Neural-network predictions for materials that may not exist:

Task: estimate the ML-DFT (r2SCAN) result for Pd8Au3 (space group C2/m).
Answer: width of hyperbolic range 0.000 eV

Q: What does ML-DFT (r2SCAN) give for V2MoRu (space group P4/mmm)?
A: The width of hyperbolic range is 0.000 eV.

Q: What does ML-r2SCAN+rVV10 give for La2ZnP (space group Cmcm)?
A: The width of hyperbolic range is 0.000 eV.

Q: What does ML-DFT (r2SCAN) give for MgNi2Cr3 (space group P6/mmm)?
A: The width of hyperbolic range is 0.000 eV.